Approximate values from a learned model for possibly hypothetical materials (not calculations)

[ML-r²SCAN+rVV10 shifted to the HSE06 gap] Ag2Te9I3N6O8 in I-42d: refractive index at long wavelengths = 3.0
[ML-r²SCAN+rVV10 shifted to the HSE06 gap] C8H14P4O4 in P-1: refractive index at long wavelengths = 1.7
[ML-r²SCAN+U shifted to the HSE06 gap] Ba2ZrVO6 in I4/mmm: refractive index at long wavelengths = 2.2
[ML-r²SCAN shifted to the HSE06 gap] Cs2KPaF8 in P4/mnc: refractive index at long wavelengths = 1.50
[ML-r²SCAN+rVV10 shifted to the HSE06 gap] C6H15F4CoSe in P-1: refractive index at long wavelengths = 1.60
[ML-r²SCAN+U shifted to the HSE06 gap] NaCoB4O6F3 in P21/c: refractive index at long wavelengths = 1.52
[ML-r²SCAN+rVV10 shifted to the HSE06 gap] C14H14ZnF4O4 in Iba2: refractive index at long wavelengths = 1.6
[ML-r²SCAN+rVV10 shifted to the HSE06 gap] C9H12N4O2S in C2/m: refractive index at long wavelengths = 1.8
[ML-r²SCAN+rVV10 shifted to the HSE06 gap] P16H17NAl4SZn in P21: refractive index at long wavelengths = 2.2
[ML-r²SCAN shifted to the HSE06 gap] KAl3SnBiSb3 in P-1: refractive index at long wavelengths = 3.5
[ML-r²SCAN+U shifted to the HSE06 gap] Pt2VO6 in C2/m: refractive index at long wavelengths = 2.7
[ML-r²SCAN+rVV10 shifted to the HSE06 gap] Ag2TlPaSe4 in P2/m: refractive index at long wavelengths = 3.1
[ML-r²SCAN shifted to the HSE06 gap] Co3GaRhO6 in R3m: refractive index at long wavelengths = 2.2
[ML-r²SCAN+U+rVV10 shifted to the HSE06 gap] Ti3TeCl7 in P3: refractive index at long wavelengths = 2.1
[ML-r²SCAN+U shifted to the HSE06 gap] Ni2OF3 in Amm2: refractive index at long wavelengths = 1.8
[ML-r²SCAN shifted to the HSE06 gap] Rb3Li2AlMo4O16 in I-42d: refractive index at long wavelengths = 1.7
[ML-r²SCAN+rVV10 shifted to the HSE06 gap] Na2CeCl6 in P-3m1: refractive index at long wavelengths = 1.8
[ML-r²SCAN shifted to the HSE06 gap] SrCuF5 in P-1: refractive index at long wavelengths = 1.7
[ML-r²SCAN+U shifted to the HSE06 gap] YV5O10 in P1: refractive index at long wavelengths = 2.6
[ML-r²SCAN shifted to the HSE06 gap] CaYZnSbTe2 in R-3m: refractive index at long wavelengths = 3.0
[ML-r²SCAN+rVV10 shifted to the HSE06 gap] CsNaZrZnS4 in P63: refractive index at long wavelengths = 2.1
[ML-r²SCAN+rVV10 shifted to the HSE06 gap] Rb2GdLuTe4 in P-3m1: refractive index at long wavelengths = 2.5
[ML-r²SCAN+rVV10 shifted to the HSE06 gap] Cs2AgScI6 in Fm-3m: refractive index at long wavelengths = 2.1
[ML-r²SCAN+U shifted to the HSE06 gap] Ca8Fe5B3O20 in P1: refractive index at long wavelengths = 1.9